Surrogate-model predictions

surrogate r2SCAN+rVV10 gives BaMg2Sb2(0001) on top of PbBi2S4(001) an interfacial work of separation of 0.64 J/m².
surrogate r2SCAN+rVV10 predicts that hexagonal C(0001) on top of LaZn(110) has an interfacial work of separation of 0.94 J/m².
surrogate r2SCAN+rVV10 predicts that LaOS(201) on top of GaSb(100) has an interfacial work of separation of 0.99 J/m².
surrogate r2SCAN+rVV10 predicts that PaIr3(100) on top of CoB(210) has an interfacial work of separation of 4.77 J/m².